Machine-learning estimates for real and hypothetical materials (not calculations)

At the ML-r2SCAN meta-GGA level, GdCoO3 (Pnma) shows a sound velocity vT (shear mode) of 3.53 km s⁻¹.
According to ML-r²SCAN+U, Sr2CaBeF8 (No. 63) has a sound velocity vT (shear mode) of 2.81 km s⁻¹.
At the ML-r2SCAN meta-GGA level, Si(SO3)2 (P21/c) shows a sound velocity vT (shear mode) of 3.82 km s⁻¹.
According to ML-r2SCAN meta-GGA, ErNbB4 (No. 164) has a sound velocity vT (shear mode) of 5.22 km s⁻¹.